Crystal	Symmetry	Method	Lead of parallel spins over the best other order [meV per magnetic atom]
Li3OsNb2O9	P63mc	ML-r2SCAN	-106
V16WNb3Zn4O48	#1	ML-r2SCAN	0
AlOs2B3O9	#15	ML-r2SCAN+U	-6
Ga2Mn3Na6Se9S4	#1	ML-r2SCAN+rVV10	-2
Cu2NiW	#147	ML-r2SCAN	1
BaMo2O6	P4/mmm	ML-r2SCAN	-5
Al8Rh9Nb3Co4	#51	ML-r2SCAN	-8
CoIn2TaEu	#75	ML-r2SCAN	-6
ZrHf7V8F48	#139	ML-r2SCAN+U	-8
Rh3VB	#55	ML-PBEsol	-3
Sr2MgTiAlCu5	Immm	ML-r2SCAN	-2
Al2Co3Sn	#164	ML-r2SCAN	15
Cu2B2O5	P-1	ML-HSE06	-8
Nb3Cr	#166	ML-r2SCAN	-48
V6Ni4Ra5O24	#98	ML-HSE06	-3
RuCrNb2	I4/mmm	ML-r2SCAN	-4